ML-r2SCAN+U predicts that trirutile-type manganese antimonate has a mean phonon frequency of 384 cm-1. ML-DFT-r2SCAN gives CaSnS2 (R-3m, #166) a mean phonon frequency of 155 cm-1.